Values estimated by a neural network for possibly hypothetical materials (not first-principles results).

Crystal	Symmetry	Functional	Remark	Result
amorphous SiO₂–HfO₂ dielectric stack incorporating a layer of Ta–Ce–O with cation fractions of 75% Ta and 25% Ce	-	ML-DFT-r2SCAN	a learned potential made the glass; this method failed a lab check; the HfO2 is largely crystalline	threshold-voltage change (ΔV_TH) -0.384 V
Hf₂SnTe₄P₂Se₁₂	#166	ML-r2SCAN+rVV10	-	G-modulus 13.4 GPa
ZrHf₂Ge (001)	#63	an ML model of the study of adsorption in HSE06+D4 (starting from r2SCAN's structures)	-	HSE06-D4 E_ad of H -1.54 eV
NiAg2Ge2PAu	Pmm2	ML-r2SCAN+rVV10	-	estimated band gap 0.00 eV